# Learned estimates of DFT results for possibly hypothetical materials

## AlGaB6N8 [Cm], Ga vacancy
ML-HSE06 results
remark: further charges may be stable
transition level above valence band (0/-1): 1.58 eV

## InScO3 [R-3], Mg on In's site
ML-r2SCAN with HSE06 band edges results
remark: further charges may be stable
transition level above valence band (0/-1): 0.97 eV